According to ML-r2SCAN+rVV10, CaAgSeBr (R-3m) has a predicted SOC-corrected minimum direct gap of 1.87 eV.

At the ML-r2SCAN+rVV10 level, As2 F2 Hf1 O6 (P2₁/c, monoclinic) shows a predicted SOC-corrected minimum direct gap of 4.76 eV.

At the ML-r2SCAN+rVV10 level, H₈C₁₃BrNCl₂O (Cm, monoclinic) shows a predicted SOC-corrected minimum direct gap of 3.06 eV.

According to ML-r2SCAN+rVV10, Ba3 Cs2 K1 Sb3 (P1, triclinic) has a predicted SOC-corrected minimum direct gap of 1.15 eV.

According to ML-HSE06, Bi1 In1 O5 Sn1 (C2/c, monoclinic) has a predicted SOC-corrected minimum direct gap of 3.17 eV.

At the ML-r2SCAN level, Bi1 Ga1 Hf1 O5 (C2/c, monoclinic) shows a predicted SOC-corrected minimum direct gap of 2.38 eV.

At the ML-HSE06 level, Cl2 O2 U1 (Pnma, orthorhombic) shows a predicted SOC-corrected minimum direct gap of 3.10 eV.

At the ML-r2SCAN+rVV10 level, K2BaThTe4 (P2/m) shows a predicted SOC-corrected minimum direct gap of 1.43 eV.

According to ML-HSE06, Sn3TiO5 (P21) has a predicted SOC-corrected minimum direct gap of 2.62 eV.

At the ML-HSE06 level, K2 O12 Te3 Ti1 (R3̄m, rhombohedral) shows a predicted SOC-corrected minimum direct gap of 3.80 eV.

At the ML-HSE06 level, F4 Mg1 Na1 Tl1 (I4mm, tetragonal) shows a predicted SOC-corrected minimum direct gap of 5.01 eV.

According to ML-r2SCAN+rVV10, Ag3 Br5 Cl7 Rb5 Se1 (Cmcm, orthorhombic) has a predicted SOC-corrected minimum direct gap of 1.31 eV.

According to ML-HSE06, Tl2SiSe2O (P1) has a predicted SOC-corrected minimum direct gap of 2.19 eV.

According to ML-r2SCAN+rVV10, Br5 Cs6 I1 (C2/m, monoclinic) has a predicted SOC-corrected minimum direct gap of 4.44 eV.

According to ML-HSE06, FrZnScF6 (Imma) has a predicted SOC-corrected minimum direct gap of 7.02 eV.

At the ML-GW (G₀W₀@HSE06) level, Al4 As4 Cd1 Se1 (P1, triclinic) shows a predicted SOC-corrected minimum direct gap of 2.79 eV.

At the ML-HSE06 level, NaI3O8 (P-4) shows a predicted SOC-corrected minimum direct gap of 4.54 eV.

According to ML-r2SCAN, Bi1 Li4 O6 Sb1 (C2, monoclinic) has a predicted SOC-corrected minimum direct gap of 3.05 eV.

At the ML-r2SCAN+rVV10 level, As1 Cs2 La1 S4 (P2/m, monoclinic) shows a predicted SOC-corrected minimum direct gap of 2.00 eV.

At the ML-HSE06 level, La3HfSbTeS8 (P21/m) shows a predicted SOC-corrected minimum direct gap of 0.69 eV.

According to ML-HSE06, Ca1 F8 Ge1 Na1 Y1 (Pc, monoclinic) has a predicted SOC-corrected minimum direct gap of 6.18 eV.

At the ML-HSE06 level, Br5 Cl1 Hf1 Rb2 (I4mm, tetragonal) shows a predicted SOC-corrected minimum direct gap of 4.13 eV.

According to ML-HSE06, As2 Mg2 O1 Sr2 (I4/mmm, tetragonal) has a predicted SOC-corrected minimum direct gap of 1.55 eV.

At the ML-HSE06 level, ThZrN2Se (P21/m) shows a predicted SOC-corrected minimum direct gap of 2.92 eV.